{"formula": "Ir", "sg": "Fm-3m, cubic", "case": "Se in dilute solid solution", "xc": "ML-r2SCAN", "heat of solution from its element [eV]": 2.8}
{"formula": "barium titanate/BaxPb1−xSnO3 (x = 0.5) on LaScO3(001)", "xc": "an ML model of a dielectric-dependent hybrid with spin–orbit coupling", "remark": "this method failed a lab check", "hole barrier from the first layer into the second [eV]": 0.3}